Estimated by a model fitted to DFT

With estimated r²SCAN+rVV10, we obtain for tetragonal SnO(001) on a triclinic Nb2Se9(001) substrate a work of separation (WoS) of 0.21 J/m^2.